Estimated by a model fitted to DFT

When the $\mathrm{Al_{Ca}}$–$\mathrm{N_{F}}$ complex in cubic CaF$_2$ is calculated with estimated HSE06 (remark: shallow levels aren't counted), the transition level above valence band (0/-1) is 4.53 eV.
We ran ML-HSE06 on Cl on Sb's site next to a vacancy of Ga in zinc-blende GaSb (space group F-43m) and found that its binding energy (positive if they attract) (Cl_Sb(+1) + v_Ga(-2) → Cl_Sb–v_Ga(-1)) is 2.01 eV.
When C on Hf's site next to S on O's site in monoclinic HfO2 (space group P21/c) is calculated with ML-predicted HSE06 (remark: shallow levels aren't counted), the transition level above valence band (0/-2) is 4.38 eV.
When cadmium interstitial migration in monoclinic ordered Hf$_{0.5}$Zr$_{0.5}$O$_2$ (space group Pc) (ordered ferroelectric, q = 0) is calculated with estimated HSE06, the migration barrier is 1.48 eV.
When the $\mathrm{Ba_{B}}$–$\mathrm{F_{i}}$ complex in zinc-blende BN is calculated with ML-estimated HSE06 (remark: shallow levels aren't counted), the transition level above valence band (+1/0) is 0.79 eV.
We ran ML-HSE06 on lithium interstitial migration in cubic SZn (space group F-43m) (zinc-blende, q = +1) and found that its migration barrier is 0.58 eV.
When selenium interstitial migration in cubic AsB (space group F-43m) (zinc-blende, q = 0) is calculated with surrogate r2SCAN, the migration barrier is 1.74 eV.
We ran ML-HSE06 on interstitial vanadium (V, which isn't a vacancy) next to interstitial vanadium (V, which isn't a vacancy) in wurtzite ZnO (space group P63mc) and found that its binding energy (positive if they attract) (vanadium_i(+2) + vanadium_i(+2) → vanadium_i–vanadium_i(+4)) is -1.13 eV.
We ran ML-predicted HSE06 on the $\mathrm{Zn_{Ge}}$–$\mathrm{K_{i}}$ complex in Ge-I and found that its binding energy (positive if they attract) (Fermi level at the valence band's top) is 0.71 eV.
We ran ML-estimated HSE06 on the $\mathrm{Se_{O}}$–$\mathrm{Ti_{Al}}$ complex in alpha-Al$_2$O$_3$ (space group R-3c) (remark: shallow levels aren't counted) and found that its transition level above valence band (+4/+3) is 0.03 eV.
We ran estimated HSE06 on the $\mathrm{K_{i}}$–$\mathrm{Na_{i}}$ complex in 2H-Se$_2$W and found that its binding energy (positive if they attract) (K_i(+1) + Na_i(+1) + 2 e⁻ → K_i–Na_i(0)) is -0.33 eV.
We ran ML-estimated r2SCAN on Ca migration by the interstitial mechanism in WS2 (space group P63/mmc) (bulk 2H, charge +2) and found that its migration barrier is 1.35 eV.
We ran ML-estimated HSE06 on the $\mathrm{Ag_{Ga}}$–$\mathrm{O_{i}}$ complex in β-Ga$_2$O$_3$ (remark: shallow levels aren't counted) and found that its transition level above valence band (-2/-4) is 3.87 eV.
When a silicon antisite on the nitrogen site adjacent to the vanadium interstitial in beta-N$_4$Si$_3$ is calculated with ML-predicted HSE06, the binding energy (positive if they attract) (between neutral defects) is 3.08 eV.
We ran estimated r2SCAN on Bi migration by the vacancy mechanism in SiC (space group P63mc) (4H, on C's site, paired with a vacancy of C, charge -1) and found that its migration barrier is 4.75 eV.
When the $\mathrm{V_{O}}$–$\mathrm{H_{i}}$ complex in low quartz (O$_2$Si) is calculated with surrogate HSE06 (remark: shallow levels aren't counted), the transition level above valence band (+1/0) is 5.48 eV.